ML estimates.

* CsMgScSe3 (Cmcm, No. 63): ML-r2SCAN and r2SCAN+rVV10 ε_s 12.1